Machine-learning estimates, not calculations

Within surrogate HSE06, N migration by the vacancy mechanism in LiTaO3 (R3c) (rhombohedral, on O's site, paired with a vacancy of O, charge +3) is found to have a migration barrier of 1.79 eV.
Vanadium at the silicon position neighboring manganese in an interstitial position in 4H-SiC was studied in ML-HSE06 (remark: shallow levels aren't counted), where its trap level E_t − E_v (+3/+2) equals 0.02 eV.